# Estimates from a network trained on simulations

crystal; space group; system; theory; remark; result
In0.875Al0.125P/Al0.5625Ga0.4375As0.375Sb0.625 on InP(001); -; -; ML-HSE06 + spin-orbit coupling; this method failed a lab check; electron barrier from the first layer into the second 0.6 eV
1L ZrS2 supported on Mo(111); -; -; ML-r²SCAN+rVV10; -; unrelaxed work of separation 2.6 J/m²
TaMoN on a GaN(0001) substrate; -; -; ML-r²SCAN; -; interface energy -0.2 J/m²
CoRu3Sb9Te3; R-3; -; ML-r²SCAN; -; formation energy -0.3 eV per atom
RbTaF5; I41/a, No. 88; -; ML-HSE; -; predicted band gap 2.8 eV
Pnma CaTiO3(001) on Pm-3m BaSnO3(110); -; -; ML-r²SCAN+rVV10 with HSE06 band edges; -; valence offset (film less substrate) 0.1 eV
CuAsSe2; Pnma, No. 62; -; ML-r²SCAN+rVV10; -; electron effective mass 0.4 electron masses
Ba2Ga2SnO7 (30-1); P21, No. 4; from the bulk band edges; ML-r²SCAN; -; ionization energy 6.2 eV
Co3Ga on amorphous ZrO2; -; -; ML-r²SCAN; a learned potential made the glass; unrelaxed work of separation 1.3 J/m²
Al8O7F8; Pmm2; -; ML-r²SCAN+rVV10; -; formation energy -3.4 eV per atom
Mg4Au5Hg2; I4/mmm; Mg and Au on each other's sites, charge: 0; ML-r²SCAN; -; energy to exchange two nearby atoms 0.5 eV
junction between GaAs and In0.125Al0.75Ga0.125As, (001) orientation, at the in-plane lattice constant of In0.375Al0.625P; -; -; ML-HSE06 + spin-orbit coupling; this method failed a lab check; hole barrier from the first layer into the second 0.4 eV
Ba2Ti2VN4; P-62m; -; ML-r²SCAN; -; phonon-limited resistivity at 300 K 67 μΩ cm
MgTa on amorphous HfO2, with 2 interfacial O atoms per nm²; -; -; ML-r²SCAN; "a learned potential made the glass; this method failed a lab check"; effective work function 3.4 eV
Ga(010) in contact with sinoite-type Si2N2O(010); -; -; ML-r²SCAN+rVV10 with HSE06 band edges; -; electron barrier 4.0 eV
LiCl(100)/Y2GeO5(10-1) junction; -; -; ML-r²SCAN+rVV10; this method failed a lab check; work of separation 0.6 J/m²
PbY4Te3; I4/mmm, No. 139; -; ML-r²SCAN+rVV10; -; shear modulus 36 GPa
Sr6ZnCdO8; Ia-3d; -; ML-r²SCAN; without LO-TO splitting; highest zone-center phonon 460 cm⁻¹
amorphous Al88Sr7B5 oxide; -; -; ML-r²SCAN+rVV10; a learned potential made the glass; Young's modulus 138 GPa
SrSn0.75Ge0.25O3/AgTaO3 on CaTiO3(001); -; -; an ML model of a dielectric-dependent hybrid + spin-orbit coupling; this method failed a lab check; electron barrier from the first layer into the second -0.2 eV
W6Os7; R-3m; -; ML-r²SCAN; -; plasma frequency 3.1 eV
a-Te-As-Ge (22 at.% As and 18 at.% Ge, balance Te); -; -; an ML model of a learned potential; -; density 5.2 g/cm³
AgZnGaSe3; I-42d, No. 122; -; ML-r²SCAN; -; bulk modulus 60 GPa
titanium trisulphide (TiS3); P21/m, No. 11; As_S; ML-r²SCAN+rVV10 with HSE06 band edges; further charges may be stable; transition level above valence band (0/-1) 0.5 eV